# Values estimated by a neural network for possibly hypothetical materials

Compound; Symmetry; System; Method; Remark; Result
Ga₀.₉₃₇₅In₀.₀₆₂₅N/Ga₀.₈₇₅In₀.₁₂₅N heterostructure, pseudomorphic on AlN(0001); -; -; ML-HSE06 with spin–orbit coupling; this method failed a lab check; valence-band edge of In₀.₀₆₂₅Ga₀.₉₃₇₅N above that of In₀.₁₂₅Ga₀.₈₇₅N -0.12 eV
SnY₂BaSe₆; P-1, triclinic; -; ML-hybrid DFT (HSE06); -; estimated E_gap 1.52 eV
CuAc₃SiSe₇; P6₃, hexagonal; -; ML-r²SCAN+rVV10; -; hole mass 1.43 mₑ
Y₇CoF₁₂; R-3, rhombohedral; -; ML-hybrid DFT (HSE06); -; estimated E_gap 0.68 eV
Nb2GaN; P63/mmc; Ga and Nb on each other's sites, charge: 0; ML-DFT (r2SCAN); -; ΔE for site exchange of a nearby atom pair 3.63 eV
Ir₄Cu₆Zn₁₅La₂Sr₃; I4/mmm, tetragonal; -; ML-DFT (r2SCAN); -; estimated E_gap 0.00 eV
GeP; P6₃/mmc, hexagonal; -; ML-DFT (r2SCAN); -; effective mass of electrons 0.33 mₑ
IrCu₃La₆Sr₂O₁₆; C2/m, monoclinic; -; ML-DFT (r2SCAN); -; effective mass of electrons 4.9 mₑ
ZrC/Si(111) metal-semiconductor junction, with segregated Sr; -; -; ML-DFT (r2SCAN); -; interfacial energy σ 0.56 J/m2
Na₃SiB₃O₈; P-4, tetragonal; -; ML-DFT (r2SCAN); -; ΔE_f -2.51 eV atom⁻¹
Ga₇CoSb₈; F-43m, cubic; -; ML-hybrid DFT (HSE06); -; estimated E_gap 0.12 eV
C₂H₆ONCl; C2, monoclinic; -; ML-DFT (r2SCAN); -; static dielectric constant ε_0 4.55
PuCuLi₂Cl₈; P-43m, cubic; -; ML-r²SCAN+rVV10; -; hole mass 4.5 mₑ
Ti₃SiC₂(0001)/GaF₃(0001) Schottky contact; -; -; ML-r²SCAN+rVV10 with HSE06 band edges; this method failed a lab check; φ_Bn 0.88 eV
Pt₃In/SiGe(001) metal-semiconductor junction; -; -; ML-DFT (r2SCAN); -; interfacial energy σ -0.93 J/m2
K3NbSn2; C2/c; (110) surface, from the bulk band edges; ML-r²SCAN+rVV10; -; ionization potential 2.45 eV
amorphous SiO2/HfO2 with an oxide layer of 75% Na and 25% Sr; -; -; ML-DFT (r2SCAN); "a learned potential made the glass; this method failed a lab check; the HfO2 is largely crystalline"; threshold voltage shift ΔV_th -1.528 V
Fe₂NH₃; P2₁/c, monoclinic; -; ML-r²SCAN+U; -; compression modulus 68 GPa
Na₂B₂S₇; C2/c, monoclinic; -; ML-DFT (r2SCAN); -; effective mass of electrons 1.21 mₑ
amorphous aluminum silicon magnesium oxide (Si/(Al+Si+Mg) = 0.41, Mg/(Al+Si+Mg) = 0.06); -; -; ML-hybrid DFT (HSE06); a learned potential made the glass; estimated band gap E_g including band-tail states 5.54 eV
Co₂FeSi(111)/LaTaO₄(001) Schottky contact; -; -; ML-r²SCAN+rVV10 with HSE06 band edges; this method failed a lab check; φ_Bn 1.15 eV
Ga in Cu at 450 K; -; -; ML-DFT (r2SCAN); -; ΔG_seg at grain boundaries -0.23 eV
AgYTe₂; P-42₁m, tetragonal; Mg_Y, defect formation energy minimized over growth conditions; ML-r²SCAN+rVV10 with HSE06 band edges; further charges may be stable; E_form (E_F at midgap) 0.01 eV
SnNb2O6; R3; -; ML-DFT (r2SCAN); -; effective mass of electrons 4.9 mₑ